All results below come from a machine-learned surrogate that estimates what the named method would give; none is a calculation or measurement. Some random noise has been added.

As for an interstitial Au atom at the junction of Pt$_{2}$Ge and Si (111) (remark: an idealized interface), the best-site segregation energy (interface minus semiconductor interior) with ML-predicted r2SCAN comes out at -1.7 eV.
Turning to Te at a site normally held by Si placed at the VH$_{2}$-on-Si (001) interface (remark: an idealized interface), the ML-predicted r2SCAN solute segregation energy (energy with the dopant at its preferred interface site less that with it in the semiconductor) amounts to about -1.5 eV.
Question: For the LaSi$_{2}$ (ThSi2 type)/SiGe (110) heterointerface hosting Se substituting for Si (remark: an idealized interface), what is the segregation energy (dopant energy at the best interface site minus that inside the semiconductor) in ML-predicted r2SCAN? Answer: -3.65 eV.
The ML-predicted r2SCAN functional places the segregation energy for one Cl atom in an interstitial position placed at the NiSi$_{2}$ (fluorite type)-on-SiGe (110) interface (remark: an idealized interface) at -0.65 eV.
System: an interface between AuSn (relaxed from COD 1510301) and Si (001) containing substitutional Ge (remark: an idealized interface); functional: ML-predicted r2SCAN; segregation energy per dopant atom: -0.15 eV.
In the case of the Cr interstitial at the boundary between Si (111) and a film of Sn (remark: an idealized interface), the best-site segregation energy from ML-predicted r2SCAN is about -0.75 eV.
What does ML-predicted r2SCAN give for the interfacial segregation energy (energy at the preferred interface site, taking the semiconductor interior as zero) of interstitial N at the junction of Pt$_{2}$Ga$_{3}$ and Si (111) (remark: an idealized interface)? -1.7 eV.
Entry for As substituting for Si in the interfacial region of YPd$_{3}$/Si (001) (remark: an idealized interface): ML-predicted r2SCAN minimum segregation energy (interface minus semiconductor interior, at the most favourable site) = about -0.52 eV.
We report the ML-predicted r2SCAN interfacial segregation energy for an interstitial Ni atom at the buried interface of Ni$_{3}$Ge (Cu3Au type)-covered Si (001) (remark: an idealized interface) as -1.32 eV.
Checked the ML-predicted r2SCAN segregation energy (dopant energy at the best interface site minus that inside the semiconductor) for an interstitial Mn atom at the interface that Si (001) forms with Pb (remark: an idealized interface) and got -0.90 eV.
Estimated segregation energy per atom (most stable interface position minus a position inside the semiconductor) for a single Be atom replacing Si located at the Si (110)/Na boundary (remark: an idealized interface) (ML-predicted r2SCAN): -1.1 eV.
Going by ML-predicted r2SCAN, the segregation energy (dopant energy at the best interface site minus that inside the semiconductor) for the Al_i defect at the interface between amorphous Nb$_{2}$O$_{5}$ and Si (001) (remark: an idealized interface; a learned potential made the glass) should be -3.4 eV.
When the Cu$_{3}$Se$_{2}$/Si (001) heterointerface hosting Be occupying one Si site (remark: an idealized interface) is treated with ML-predicted r2SCAN, the solute segregation energy (energy with the dopant at its preferred interface site less that with it in the semiconductor) is -1.4 eV.
